{"formula": "Ir3Cu/amorphous HfO2 interface", "xc": "ML-r²SCAN", "remark": "a learned potential made the glass; this method failed a lab check", "effective workfunction Φ_eff [eV]": 4.57}